At the ML-r2SCAN+rVV10 level, Pb2Cd9Mn3Ca6Br40 (space group I4/mmm) shows an E_f of -1.41 eV atom⁻¹. According to ML-r²SCAN, SrZnWO5 (space group C2/c) has a hole mass of 2.73 m_e. According to ML-r²SCAN, Au with Os in solid solution (850 K) has an intergranular segregation free energy of -0.10 eV. According to ML-r²SCAN, a (010) slab of TaCu3O4 (space group C2/c) (from the bulk band edges) has an E_vac − E_VBM of 5.02 eV. At the ML-HSE06 level, a (10-3) slab of Ti3CeO8 (space group P-1) (from the bulk band edges) shows an E_vac − E_VBM of 8.15 eV. According to ML-HSE06 + SOC, the Ga0.0625Al0.9375P/GaSb interface on AlAs0.875Sb0.125(001) (remark: this method failed a lab check) has a valence band lineup (first layer measured from the second layer) of -1.73 eV. At the ML-r²SCAN level, the (121) surface of Zr3Fe (space group Pnma) shows a surface energy γ of 1.79 J/m². At the ML-r²SCAN level, Ta4Cd4O11 (space group P1) shows a plasma frequency of 2.68 eV. According to ML-HSE06, CoSc2N (space group P-3m1) has a predicted VBM–CBM gap of 0.00 eV. According to ML-r2SCAN+rVV10, a (310) slab of Sn4Ag4Sr3Zr (space group P2/m) has a surface energy γ of 0.96 J/m². According to ML-r²SCAN, Ti2W2Sr2OF2 (space group I4/mmm) has a bulk modulus B0 of 116 GPa. According to ML-r²SCAN, the (041) surface of Hf2Pd5Si (space group Pbam) has a surface energy γ of 1.58 J/m². According to ML-r²SCAN, SnULa6 (space group P4/mmm) has a shear modulus μ of 20.7 GPa. At the ML-r2SCAN with HSE06 band edges level, a Ti3Pt/Ge (001) Schottky contact (remark: this method failed a lab check) shows an n-type Schottky barrier of 0.44 eV. At the ML-r2SCAN+U level, a (10-2) slab of K5Cu5O12 (space group C2/m) shows a surface energy γ of 0.21 J/m². At the ML-r²SCAN level, Ta with V in solid solution (500 K) shows an intergranular segregation free energy of -0.36 eV. At the ML model of an optimally tuned hybrid with spin-orbit coupling level, Li2AgAsS4 (space group I-42m) shows a predicted VBM–CBM gap of 3.14 eV. At the ML-r2SCAN+rVV10 level, Ta0.47Hf0.35Ge0.18O2.23 glass (remark: a learned potential made the glass) shows an energy of formation ΔEf of -3.02 eV atom⁻¹. At the ML-r²SCAN level, Fe0.51Co0.25Ta0.05B0.19 glass (remark: a learned potential made the glass) shows an energy of formation ΔEf of 0.01 eV atom⁻¹. According to ML-r2SCAN+U+rVV10, Ni(PCl6)2 (space group P-1) has an average electron effective mass of 8.9 m_e. At the ML-HSE06 level, Sn2In8GeSe19 (space group P42/mmc) shows an optical dielectric constant of 6.91. At the ML-r²SCAN level, a (210) slab of W2NiCu5Fe10Hf3 (space group P4/m) shows a WF of 4.24 eV. At the ML-r²SCAN level, the (101) surface of PtSe (space group P42/mmc) (from the bulk band edges) shows an E_vac − E_VBM of 5.66 eV. According to ML-r²SCAN, S3NiNb2 (space group P4/mmm) has a bulk modulus B0 of 126 GPa.